Within ML-r2SCAN, against HSE06's band edges, a B atom occupying a Si lattice site (B_Si) in SiS2 (I-42d, no. 122) is found to have a distance of the deepest charge transition level from the closer band edge of 1.1 eV.
Within ML-HSE06 hybrid DFT, a H atom occupying an O lattice site (H_O) in Ca2Pt3O8 (R-3m, no. 166) (remark: further charges may be stable) is found to have a (0/+1) CTL below the CBM of 1.7 eV.